# Approximate values from a learned model for real and hypothetical materials (not first-principles results)

## BK3Se3 (P63/m)
ML-r²SCAN results
electron effective mass: 1.3 mₑ